Estimated by a model fitted to DFT

Q: What does estimated r²SCAN+rVV10 give for P63/mmc PtSn(10-10) on Cmce Ga(111)?
A: The work per unit area to separate the interface into two free surfaces is 1.82 J/m^2.